A fitted model's guesses for known or invented materials (not calculations):

ML-DFT-r2SCAN run on ScPdMo (P4/nmm) finished: Im ε_inter at ħω = 0.5 eV = 41.7
ML-r²SCAN+U shifted to the HSE06 gap run on Ca2La3Cr3Ti2O15 (Cmmm) finished: limiting efficiency of a 0.5-micrometre-thick solar cell based on the direct absorption spectrum = 1.5 %
ML-DFT-r2SCAN run on orthorhombic Ga₂In₃Ba₈ (Cmmm) finished: Fermi velocity v_F (rms) = 2.45 ×10⁵ m/s
ML-DFT-r2SCAN run on monoclinic caesium iodate (P2₁/m) finished: estimated direct band gap = 3.70 eV
ML-DFT-HSE06 run on tetragonal TaZn₂ScBa₂O₈ (P4/mmm) finished: sub-bandgap reflectance = 0.123
ML-DFT-r2SCAN run on monoclinic Cu₃RhSi₂ (C2/m) finished: Im ε_inter at ħω = 3 eV = 13.5
ML-r²SCAN shifted to the HSE06 gap run on trigonal MgRa₃Sb₂O₉ (P3̄m1) finished: birefringence Δn at long wavelengths = 0.0127
ML-r²SCAN+U shifted to the HSE06 gap run on ZrCoO2F3 (P-1) finished: birefringence value (Δn) at λ = 589 nm = 0.38